Estimates, from a fitted model

# ML-estimated energy gap [electronvolts]; ML-estimated thermal expansion coefficient [10⁻⁶ K⁻¹]; ML-estimated static relative permittivity; ML-estimated ΔH_f [eV/at.]
LiCeZnS₃ = 2.3 14 14.4 -1.75
InAsH₄O₅.₇S₀.₃ = 4.7 20 7.2 -1.33
C₀.₈₅N₀.₁₅ = 2.7 8 4.65 0.16
Y2GeO4 = 3.7 8 13.4 -3.21
La0.9Y0.1MnAsO = 1.0 13 20.0 -2.10
Cs0.86Rb0.14SnI3 = 1.3 32 26.7 -1.02
Cd0.96Zn0.04TeSb0.01 = 1.5 5.4 10.5 -0.49
LiBa0.04Ca0.96AlF6 = 12.3 17 6.6 -3.91
Lu₀.₉₉Ce₀.₀₁FeO₃ = 2.0 10 27.0 -2.84
Cu₅V₂S₁₀ = 1.1 12 8.3 -0.56
Ba₂.₅La₀.₅Sn₀.₆₇Sb₂.₃₃Se₈ [Pnma, no. 62] = 1.0 16 32.4 -1.20
TlRb(PSe₄)₂ = 2.0 23 11.3 -0.40
C₀.₆N₀.₄ = 4.6 16 3.64 0.41
TeH₃C₀.₉₈O₀.₀₂Cl₃ = 2.9 29 5.1 -0.28
Ga2Si2O7 = 6.4 4.1 7.7 -2.73
Cu₀.₇₈Ag₀.₂₂Pb₅S₈ [Fd3̄m, no. 227] = 0.71 15 41.8 -0.34
Y₃GaCuSe₇ = 1.8 11 14.2 -1.55
LiH₅C₄IN₂O = 3.6 27 4.06 -0.34
CsCd4N3 = 0.80 18 19.1 0.21
LaScO₂.₈₅S₀.₁₅ = 5.1 9 27.8 -3.87
ScCoO₃ = 1.7 9 16.4 -2.59
Cs₂RbSbBr₆ = 2.5 35 10.9 -1.48
Sb0.04Nb21.96O54 = 3.3 3.9 29.9 -2.81
Ir₀.₅S₀.₅O₂ = 3.0 10 6.7 -1.12